Machine-learning estimates, not calculations

crystal, symmetry, case, method, result
4H-carborundum, P6_3mc, vanadium-on-Si substitution complexed with interstitial vanadium, estimated HSE, "binding energy of the complex ((vanadium_Si-vanadium_i) (q = -1) formed from vanadium_Si (q = -1) + vanadium_i (q = 0), positive if bound) 1.39 eV"
sphalerite (ZnS), -, As on S's site next to interstitial Cr, estimated HSE06, binding energy (positive if they attract) (Fermi level at mid-gap) 0.88 eV
monoclinic HfO2, -, N substituting for O next to a P_Hf substitution, ML-predicted HSE06, energy released by the reaction N_O(+4) + P_Hf(+1) → N_O–P_Hf(+5) 1.05 eV
alpha-quartz SiO2, P3221, Ge replacing a Si atom beside Be on the Si site, ML-estimated HSE06, stabilization energy of the pair in Be_Si(0) + Ge_Si(0) → Be_Si–Ge_Si(0) 0.27 eV
wurtzite GaN, P63mc, first-neighbour pair formed by substitutional W on the Ga site and the Li interstitial, estimated HSE06, stabilization energy of the pair in W_Ga(+3) + Li_i(+1) → W_Ga–Li_i(+4) -1.36 eV
HfZrO4, Pc, "1NN complex of the La_Hf substitutional defect with a single Hf vacancy, an ordered alloy", ML-predicted HSE06, pair binding energy (La_Hf(-1) + v_Hf(-2) → La_Hf–v_Hf(-3)) 0.51 eV
bulk hexagonal BN, -, first-neighbour pair formed by the Zn_B substitutional defect and the B-on-N substitution, estimated HSE06, "complex binding energy, B_N(+1) + Zn_B(+1) + h⁺ → B_N–Zn_B(+3) 4.66 eV"
bixbyite Sc2O3, -, Cu at a site normally held by Sc immediately neighbouring one Sr atom in place of a host Sc atom, ML-estimated HSE06, fixed-charge binding energy for Cu_Sc(-1) + Sr_Sc(-1) → Cu_Sc–Sr_Sc(-2) 0.2 eV
wurtzite ZnO, P63mc, copper atom at an interstitial site beside a sodium atom occupying a zinc site, surrogate HSE06, binding energy evaluated at mid-gap 1.1 eV
α-Al2O3, -, Sn_Al-W_Al complex, ML-predicted HSE06, reaction energy gain for Sn_Al(+1) + W_Al(+2) → Sn_Al–W_Al(+3) -0.82 eV
zinc-blende SiGe, F-43m, "Se on Si's site next to interstitial vanadium (V, which isn't a vacancy), an ordered alloy", ML-HSE06 hybrid DFT, binding energy (positive if they attract) (Se_Si(0) + vanadium_i(0) → Se_Si–vanadium_i(0)) 0.85 eV
zinc-blende GaAs, -, Li interstitial next to a Li atom at an interstitial site, ML-estimated HSE06, binding energy for Li_i(+1) + Li_i(+1) + 2 e⁻ → Li_i–Li_i(0) -0.12 eV
c-indium sesquioxide, -, pair made of substitutional Mo on the In site and interstitial vanadium, estimated HSE06, "binding energy of the complex ((Mo_In–vanadium_i)••••• formed from Mo_In•• + vanadium_i•••, isolated defects minus complex) -1.98 eV"
silicon, -, nearest-neighbour pair of an extra N atom between lattice sites and a vacancy left by a missing Si atom, ML-estimated HSE06, charge-neutral pair binding energy 2.83 eV
rutile SnO2, -, complex of substitutional Nb on the Sn site and one Li atom in an interstitial position at nearest-neighbour separation, ML-predicted HSE06, binding energy of the pair in charge state +2 -0.27 eV
hafnon (HfSiO4), -, one Br atom in place of a host O atom in the first coordination shell of K occupying one Hf site, ML-HSE06, binding energy in the neutral charge state 6.87 eV
beta-Ga2O3, C2/m, Sn-on-Ga substitution in the first coordination shell of Ga on the O sublattice, ML-HSE06, binding energy (positive if they attract) (Fermi level at the host's own trapped hole's level) -1.71 eV
diamond, -, first-neighbour pair formed by the Ni_i defect and Na at an interstitial site, ML-estimated HSE06, binding energy associated with Na_i(+1) + Ni_i(-1) → Na_i–Ni_i(0) 1.87 eV